Estimates from a network trained on simulations for known or invented materials:

Formula & Method & Remark & Unrelaxed work of separation [J/m²] \\
\hline
MnTa/a-SiO$_{2}$ stack & ML-r²SCAN & a learned potential made the glass & 2.19 \\
crystalline YSnN2 on amorphous HfO2 with 4.5 O/nm² between them & ML-r²SCAN & a learned potential made the glass & 3.56 \\
largely disordered LuTi/a-HfO$_{2}$ stack & ML-r²SCAN & a learned potential made the glass & 4.59 \\
AuRu on amorphous ZrO2 & ML-r²SCAN & a learned potential made the glass & 0.64 \\
CaTi/a-HfSiO$_{4}$ stack & ML-r²SCAN & a learned potential made the glass & 2.77 \\
Fe3Tc on amorphous ZrO2 & ML-r²SCAN & a learned potential made the glass & 2.39 \\
crystalline HfTiN$_{2}$/a-ZrO$_{2}$ stack & ML-r²SCAN & a learned potential made the glass & 2.58 \\
ScSi/a-SiO$_{2}$ stack & ML-r²SCAN & a learned potential made the glass & 1.84 \\